Surrogate-model predictions

We ran ML-r²SCAN+rVV10 on Cs(110) [Im-3m] with a TmTl(111) [Pm-3m] overlayer and found that its interface separation energy is 0.8 J/m².

When the Ni(001)/scheelite-type CaWO₄(001) interface is calculated with ML-r²SCAN+rVV10 (remark: this method failed a lab check: a work of adhesion's change between two substrates), the work of interfacial separation per unit area is 1.2 J/m².

When ThIr₅(0001) [P6/mmm] with a TiSe₂(0001) [P-3m1] overlayer is calculated with ML-r²SCAN+rVV10, the interface separation energy is 1.9 J/m².

We ran ML-r²SCAN+rVV10 on Ca₄Bi₂O(001) [I4/mmm] with an InSe(0001) [P-6m2] overlayer and found that its interface separation energy is 0.4 J/m².